Estimates, from a fitted model

Columns: ML-estimated lattice thermal conductivity [W/(m K)]; ML-estimated linear expansion coefficient [10⁻⁶/K]
Si2Rh: 14.1 8.7
Cs$_2$Ge$_2$Hg$_3$S$_8$: 0.455 18.8
Ba$_3$InP$_3$: 1.26 13.7
SbSn$_{0.7}$Ge$_{0.3}$Cr$_2$: 2.70 14.1
Er$_7$Te$_2$V$_2$: 3.07 12.0
La$_{0.034}$Nd$_{0.816}$Mg$_4$Se$_{12}$: 1.58 14.7
Y4SiSb2: 2.59 11.5
ZnAgP: 1.34 16.5
Ba$_3$Na$_3$GeSb$_3$Se$_{11}$: 0.468 19.0
EuSn2Rh (Cmcm): 2.28 14.4
NaNdSe$_2$: 2.37 17.5
EuAl$_3$AgAs$_4$: 2.27 11.2
NaSnS$_3$: 1.80 22.4
GeAl2Se4 (R-3m): 2.58 13.6
TiFe2Ge: 25.5 9.4
Mn$_3$Os: 10.0 12.0